Estimated by a model fitted to DFT

ML-estimated r2SCAN+rVV10 run on PtIn2(111) (Fm-3m) deposited on Al(100) (Fm-3m) finished: work of separation = 1.67 J/m²
ML-estimated r2SCAN+rVV10 run on YAg(110) (Pm-3m) deposited on Ti3Se4(10-10) (P63/m) finished: work of separation = 1.96 J/m²
ML-estimated r2SCAN+rVV10 run on Cmcm ZrSi2(010) on Pm-3m LuMg(110) finished: work of separation = 3.3 J/m²
ML-estimated r2SCAN+rVV10 run on P6/mmm NbAu2(10-11) on P213 RuSi(110) (remark: this method failed a lab check: work of separation) finished: work of separation = 3.42 J/m²
ML-estimated r2SCAN+rVV10 run on NaBr(100) (Fm-3m) deposited on CsAu(110) (Pm-3m) finished: work of separation = 0.32 J/m²
ML-estimated r2SCAN+rVV10 run on Co2FeAl(110) (Fm-3m) deposited on Ti2GaN(0001) (P63/mmc) finished: work of separation = 5.1 J/m²
ML-estimated r2SCAN+rVV10 run on RuAl(100) (Pm-3m) deposited on Sr2NI(10-14) (R-3m) (remark: this method failed a lab check: work of separation) finished: work of separation = 2.06 J/m²
ML-estimated r2SCAN+rVV10 run on HfB2(10-11) (P6/mmm) deposited on MnAs(10-10) (P63/mmc) finished: work of separation = 2.08 J/m²
ML-estimated r2SCAN+rVV10 run on KGa3(112) (I-4m2) deposited on Na3OCl(100) (Pm-3m) finished: work of separation = 0.87 J/m²
ML-estimated r2SCAN+rVV10 run on MoO2(100) (P42/mnm) deposited on Ba2ZnN2(101) (I4/mmm) (remark: this method failed a lab check: work of separation) finished: work of separation = 1.02 J/m²
ML-estimated r2SCAN+rVV10 run on Nb5Si3(100) (I4/mcm) deposited on V3Sb(110) (Pm-3n) finished: work of separation = 5.07 J/m²
ML-estimated r2SCAN+rVV10 run on SrHfO3(001) (Pnma) deposited on CsCl(110) (Pm-3m) finished: work of separation = 0.83 J/m²
ML-estimated r2SCAN+rVV10 run on CoAsS(010) (Pca21) deposited on PbI2(0001) (P63mc) finished: work of separation = 0.26 J/m²
ML-estimated r2SCAN+rVV10 run on B-terminated NbB2(0001) (aluminium diboride structure) with a CuPd(110) overlayer (remark: this method has passed no lab check, and failed one on pairs that react) finished: work of separation = 3.68 J/m²
ML-estimated r2SCAN+rVV10 run on P63/mmc Be(10-10) on Pnma CaH2(011) (remark: this method failed a lab check: work of separation) finished: work of separation = 1.51 J/m²
ML-estimated r2SCAN+rVV10 run on Ho(0001) (P63/mmc) deposited on KCl(100) (Fm-3m) (remark: this method failed a lab check: work of separation) finished: work of separation = 0.39 J/m²
ML-estimated r2SCAN+rVV10 run on Ca-terminated CaSnO3(010) (orthorhombic perovskite structure) with a Li(110) overlayer (remark: this method failed a lab check: a work of adhesion's change between two substrates) finished: work of separation = 1.13 J/m²
ML-estimated r2SCAN+rVV10 run on P42/mnm V8N(100) on F-43m YNiSb(100) (remark: this method failed a lab check: work of separation) finished: work of separation = 3.03 J/m²
ML-estimated r2SCAN+rVV10 run on SrV2O6(001) (Pnma) deposited on MoO3(100) (Pnma) finished: work of separation = 0.19 J/m²
ML-estimated r2SCAN+rVV10 run on Mn2Au(110) (I4/mmm) deposited on IrF3(0001) (R-3c) (remark: this method failed a lab check: work of separation) finished: work of separation = 3.16 J/m²
ML-estimated r2SCAN+rVV10 run on CuSe2(101) (Pnnm) deposited on AuI(001) (P42/ncm) (remark: this method failed a lab check: work of separation) finished: work of separation = 0.28 J/m²
ML-estimated r2SCAN+rVV10 run on KLaO2(10-14) (R-3m) deposited on BAs(110) (F-43m) finished: work of separation = 0.55 J/m²
ML-estimated r2SCAN+rVV10 run on Co2B(110) (I4/mcm) deposited on SrIn2P2(0001) (P63/mmc) (remark: this method failed a lab check: work of separation) finished: work of separation = 3.55 J/m²
ML-estimated r2SCAN+rVV10 run on W(110) on B-ended MgB2(0001) (aluminium diboride structure) (remark: this method has passed no lab check, and failed one on pairs that react) finished: work of separation = 6.46 J/m²